Estimated by a model fitted to DFT

Task: estimate the surrogate HSE06 result for Pd at a site normally held by Si paired with Ge substituting for Si at nearest-neighbour distance in silicon.
Answer: charge-neutral pair binding energy 0.1 eV

Q: What does surrogate HSE06 give for a F_i interstitial beside Zr in place of one Hf atom in ferroelectric orthorhombic HfO2?
A: The binding energy in the neutral charge state is 0 eV.

Task: estimate the estimated HSE06 result for the N_C-S_C complex in 3C-SiC (F-43m).
Answer: binding energy (Fermi level at mid-gap) -0.94 eV

Q: What does surrogate HSE06 give for P on N's site next to interstitial C in wurtzite GaN?
A: The binding energy (positive if they attract) (P_N(0) + C_i(0) → P_N–C_i(0)) is 0.42 eV.

Task: estimate the ML-estimated HSE06 result for a P_Mo substitution beside N replacing a S atom in bulk 2H-MoS2.
Answer: binding energy (positive if they attract) (between neutral defects) 0.43 eV

Task: estimate the ML-HSE06 result for As occupying one Sc site immediately neighbouring N on the O sublattice in cubic Sc2O3 (Ia-3).
Answer: binding energy for As_Sc(+2) + N_O(+4) → As_Sc–N_O(+6) -1.14 eV

Task: estimate the ML-estimated HSE06 result for the first-neighbour pair formed by the Mn-on-In substitution and the Zn-on-In substitution in zinc-blende InP (F-43m).
Answer: binding energy, neutral complex from neutral partners 0.55 eV

Task: estimate the estimated HSE06 result for Li on Si's site next to P on Zr's site in ZrSiO4 (I41/amd).
Answer: binding energy of the pair in charge state -2 2.01 eV

Q: What does ML-estimated HSE06 give for a nearest-neighbor pair of a Re_Ga substitution and Mg in place of one Ga atom in zinc-blende GaAs (F-43m)?
A: The binding energy of the pair in charge state +1 is 0.55 eV.

Q: What does ML-predicted HSE06 give for an interstitial N atom next to the Sn-on-Y substitution in cubic Y2O3 (Ia-3)?
A: The binding energy associated with Sn_Y(+1) + N_i(+3) → Sn_Y–N_i(+4) is -0.03 eV.

Q: What does estimated HSE06 give for an interstitial Cu atom directly beside one Al atom in place of a host In atom in bixbyite In2O3?
A: The binding energy of the pair in charge state +2 is 0.52 eV.

Q: What does ML-estimated HSE06 give for a Sc_B substitution next to a Be_i interstitial in zinc-blende BAs?
A: The reaction energy gain for Sc_B(0) + Be_i(0) → Sc_B–Be_i(0) is 0.23 eV.

Q: What does ML-HSE06 give for a complex of yttrium in place of one silicon atom and a F_i interstitial in α-quartz SiO2?
A: The stabilization energy of the pair in Y_Si(-1) + F_i(-1) → Y_Si–F_i(-2) is -0.19 eV.

Task: estimate the estimated HSE06 result for Ti substituting for In and the Zn-on-Ga substitution on neighbouring sites in InGaZnO4 (P2/m) (an ordered alloy).
Answer: reaction energy gain for Ti_In(+1) + Zn_Ga(0) → Ti_In–Zn_Ga(+1) 0.12 eV

Task: estimate the surrogate HSE06 result for a defect pair of a substitutional carbon impurity at the lanthanum site and a vanadium interstitial in hexagonal La2O3.
Answer: binding energy (positive if they attract) (C_La(-1) + vanadium_i(+1) → C_La–vanadium_i(0)) 2.86 eV

Task: estimate the estimated HSE06 result for the Cu_Zn-P_O complex in wurtzite ZnO.
Answer: binding energy at E_F = the conduction band's bottom 0.62 eV

Task: estimate the ML-HSE06 result for a single Y atom replacing Al immediately neighbouring the K_Al substitutional defect in wurtzite AlN (P63mc).
Answer: charge-conserving binding energy for K_Al(-2) + Y_Al(0) → K_Al–Y_Al(-2) 0.06 eV

Task: estimate the ML-estimated HSE06 result for an extra, interstitial N atom beside substitutional B on the Ga sublattice in β-Ga2O3 (C2/m).
Answer: fixed-charge binding energy (q = +4) 1.43 eV

Q: What does ML-predicted HSE06 give for F on O's site next to Sc on Be's site in bromellite (BeO)?
A: The fixed-charge binding energy for F_O(-3) + Sc_Be(-1) → F_O–Sc_Be(-4) is 2.47 eV.

Task: estimate the surrogate HSE06 result for the Sb_Ge-Cr_i pair in germanium.
Answer: binding energy (positive if they attract) (Fermi level at the conduction band's bottom) 0.15 eV

Q: What does ML-estimated HSE06 give for Hf in place of one B atom paired with a K interstitial in cubic BN?
A: The complex binding energy, Hf_B(0) + K_i(+1) → Hf_B–K_i(+1) is 0.71 eV.

Task: estimate the surrogate HSE06 result for a complex of hafnium in place of one carbon atom and oxygen in place of one carbon atom in C (Fd-3m).
Answer: binding energy of the -1 complex 4.48 eV

Task: estimate the ML-predicted HSE06 result for Be at a Hf site paired with a Ca_Zr substitution in HfZrO4 (Pc) (an ordered alloy).
Answer: binding energy of the complex formed via Be_Hf(+1) + Ca_Zr(0) → Be_Hf–Ca_Zr(+1) 1.67 eV

Q: What does ML-predicted HSE06 give for the Mg_Si-Mn_i pair in β-Si3N4?
A: The binding energy (Fermi level at the conduction band's bottom) is -0.36 eV.